The following values are all machine-learning estimates of the named functional's results, rather than calculations or measurements. Some random noise has been added.

We consider an extra Co atom between lattice sites trapped by a dopant-vacancy complex of composition Be3V in Ge (remark: all defects neutral), for which the ML-predicted HSE06 binding energy of the added interstitial is 1.7 eV.
For an extra Ag atom between lattice sites in the first coordination shell of Ti at a site normally held by Si in Si (Fd-3m), the pair binding strength (energy by which the neutral pair lies below its separate neutral constituents) at the ML-predicted HSE06 level of theory is 2.7 eV.
ML-predicted HSE06 | the Nb-on-Ge substitution immediately neighbouring the Nb-on-Si substitution in SiGe, ordered as zinc blende (the real alloy is random) | binding energy (drop in energy from two distant neutral defects to one neutral pair) | about 1.19 eV
Our ML-predicted HSE06 estimate of the interstitial detachment energy (cost of moving the added interstitial far from the cluster, all species neutral) for the Be2V cluster in Ge (Fd-3m) with the S_i defect attached is 4.89 eV.
For the total association energy (energy released when the vacancy and all dopants come together, all species neutral) of a vacancy decorated with two P and two Be on adjacent substitutional sites in silicon, ML-predicted HSE06 yields about 6.81 eV.
For reference, the ML-predicted HSE06 neutral-pair binding energy for H occupying one Si site and substitutional Nb on the Si site side by side in SiGe, ordered as zinc blende (the real alloy is random) is 2.3 eV.
